In place of calculations or measurements, all entries below give a machine-learned model's estimate of what the named method would yield. Some random noise has been added.

Going by estimated HSE06, the neutral-pair binding energy (positive when the pair is more stable than its separate neutral parts) for the first-neighbour pair formed by Au at a site normally held by Si and a single W interstitial in 4H-SiC should be 4.3 eV.
Method: estimated HSE06; property: binding energy (energy released when two neutral defects form a neutral pair); structure: the nearest-neighbour configuration of substitutional Se on the O site and the Re-on-Si substitution in HfSiO4 (I41/amd); value: about 1.9 eV.
Using estimated HSE06, we find that the pairing energy (isolated neutral defects minus neutral pair, positive if bound) for an interstitial Zn atom and Sb occupying one In site side by side in In0.5Ga0.5As, with In and Ga in alternate (001) planes (the real alloy is mostly random) is about 0.5 eV.
In estimated HSE06, the binding energy (drop in energy from two distant neutral defects to one neutral pair) associated with a defect pair in SrTiO3 (I4/mcm) with the S interstitial next to substitutional Te on the O site is about 1.0 eV.
Going by estimated HSE06, the pair dissociation energy (energy needed to split the neutral pair into isolated neutral defects) for the Co-on-Sn substitution next to Ru at an interstitial site in litharge-type SnO should be 1.0 eV.
Our estimated HSE06 estimate of the pair binding energy (energy of the isolated neutral defects minus that of the neutral pair) for F at an interstitial site and Si at a site normally held by N in adjacent positions in the BN (P63/mmc) lattice is about 1.71 eV.
